Estimated by a model fitted to DFT

ML-r2SCAN+rVV10 gives CdGeAs$_{2}$ (110) (I-42d) on CsICl$_{2}$ (01-12) (R-3m) a work of interfacial separation of 0.33 J m-2.